At the ML-r²SCAN+rVV10 with HSE06 band edges level, a F dopant on a Te site in ordered Cd₀.₇₅Zn₀.₂₅Te (I4̄2m) (growth conditions giving the lowest defect formation energy) (remark: further charges may be stable) shows a ΔHf (EF = E_VBM + Eg/2) of 1.5 eV. According to ML-r²SCAN with HSE06 band edges, F on O's site in AlNbO4 (C2/m) (in the growth that favours it most) (remark: further charges may be stable) has a ΔHf (EF = E_VBM + Eg/2) of -0.6 eV. At the ML-r²SCAN with HSE06 band edges level, a F dopant on an O site in KTlO₂ (R3̄m) (growth conditions giving the lowest defect formation energy) (remark: further charges may be stable) shows a ΔHf (EF = E_VBM + Eg/2) of -0.2 eV. At the ML model of the study of a defect (r²SCAN+rVV10, against HSE06's band edges) level, interstitial Ag in CdZn₂BeTe₄ (Pmn2₁) (remark: further charges may be stable) shows a defect formation energy E_f (EF at midgap, most favorable chemical potentials) of 1.7 eV. According to an ML model of the study of a defect (r²SCAN, against HSE06's band edges), Te vacancy in NiAl2Te4 (R-3m) (remark: further charges may be stable) has a defect formation energy E_f (EF at midgap, most favorable chemical potentials) of 2.0 eV. According to ML-r²SCAN with HSE06 band edges, Al on Sb's site in InAl7Sb8 (C2) (in the growth that favours it most) (remark: further charges may be stable) has a ΔHf (EF = E_VBM + Eg/2) of 1.9 eV. According to an ML model of the study of a defect (r²SCAN, against HSE06's band edges), interstitial H in Y₃InO₆ (R3̄) (remark: further charges may be stable) has a defect formation energy E_f (EF at midgap, most favorable chemical potentials) of 0.9 eV. According to an ML model of the study of a defect (r²SCAN, against HSE06's band edges), interstitial Pd in CuAl₃O₆ (P1̄) (remark: further charges may be stable) has a defect formation energy E_f (EF at midgap, most favorable chemical potentials) of 4.3 eV. At the ML-r²SCAN with HSE06 band edges level, a C dopant on a N site in Li₆NBr₃ (Ibca) (growth conditions giving the lowest defect formation energy) (remark: further charges may be stable) shows a ΔHf (EF = E_VBM + Eg/2) of 2.3 eV. According to an ML model of the study of a defect (r²SCAN+rVV10, against HSE06's band edges), a Ge dopant on a P site in RbZnIn₂P₃ (Ama2) (remark: further charges may be stable) has a defect formation energy E_f (EF at midgap, most favorable chemical potentials) of 0.6 eV. According to ML-r²SCAN with HSE06 band edges, a Ga-on-Cd antisite in CdGa₄P₄Te (P2₁/c) (growth conditions giving the lowest defect formation energy) (remark: further charges may be stable) has a ΔHf (EF = E_VBM + Eg/2) of 0.5 eV. At the ML-r²SCAN with HSE06 band edges level, a W vacancy defect in barium tungsten oxide (BaWO₄) (P1̄) (growth conditions giving the lowest defect formation energy) (remark: further charges may be stable) shows a ΔHf (EF = E_VBM + Eg/2) of 4.6 eV. According to ML-r²SCAN with HSE06 band edges, interstitial H in SnGeO4 (I41md) (in the growth that favours it most) (remark: further charges may be stable) has a ΔHf (EF = E_VBM + Eg/2) of -0.3 eV. At the ML model of the study of a defect (r²SCAN+rVV10, against HSE06's band edges, with one trapped carrier's self-interaction removed) level, an As dopant on a S site in Mg₇SnSe₂S₆ (Fm3̄m) (remark: further charges may be stable) shows a defect formation energy E_f (EF at midgap, most favorable chemical potentials) of 0.5 eV. According to an ML model of the study of a defect (r²SCAN+rVV10, against HSE06's band edges), a Sn dopant on a Ge site in ordered GeSe₀.₂₅S₀.₇₅ (P1̄) (remark: further charges may be stable) has a defect formation energy E_f (EF at midgap, most favorable chemical potentials) of 0.3 eV. At the ML-r²SCAN+rVV10 with HSE06 band edges level, a N dopant on an As site in Ba₂GeAs₂ (P2₁/c) (growth conditions giving the lowest defect formation energy) (remark: further charges may be stable) shows a ΔHf (EF = E_VBM + Eg/2) of 1.6 eV. At the ML-r²SCAN with HSE06 band edges level, Cl on O's site in SrCaSn2O6 (R-3) (in the growth that favours it most) (remark: further charges may be stable) shows a ΔHf (EF = E_VBM + Eg/2) of 1.0 eV. According to ML-r²SCAN+rVV10 with HSE06 band edges, Y on As's site in K3Ag3As2 (R-3m) (in the growth that favours it most) (remark: further charges may be stable) has a ΔHf (EF = E_VBM + Eg/2) of 3.7 eV. According to ML-r²SCAN with HSE06 band edges, interstitial H in PtN2 (Pa-3) (in the growth that favours it most) (remark: further charges may be stable) has a ΔHf (EF = E_VBM + Eg/2) of 3.2 eV. At the ML-r²SCAN with HSE06 band edges level, interstitial H in NaYSiS₄ (P2₁) (growth conditions giving the lowest defect formation energy) (remark: further charges may be stable) shows a ΔHf (EF = E_VBM + Eg/2) of 1.5 eV. At the ML-r²SCAN+rVV10 with HSE06 band edges level, a Sn dopant on an In site in ZnIn₂Se₂S₂ (P1) (growth conditions giving the lowest defect formation energy) (remark: further charges may be stable) shows a ΔHf (EF = E_VBM + Eg/2) of 0.3 eV. According to ML-r²SCAN with HSE06 band edges, interstitial H in Sr₂O(SO₄) (P4̄2₁c) (growth conditions giving the lowest defect formation energy) (remark: further charges may be stable) has a ΔHf (EF = E_VBM + Eg/2) of 0.9 eV. At the ML-r²SCAN+rVV10 with HSE06 band edges level, a N dopant on a Se site in Ag₂SnSe₂S (Cmc2₁) (growth conditions giving the lowest defect formation energy) (remark: further charges may be stable) shows a ΔHf (EF = E_VBM + Eg/2) of 3.7 eV. According to an ML model of the study of a defect (r²SCAN, against HSE06's band edges), a Si dopant on a P site in α-zinc diphosphide (remark: further charges may be stable) has a defect formation energy E_f (EF at midgap, most favorable chemical potentials) of 1.3 eV.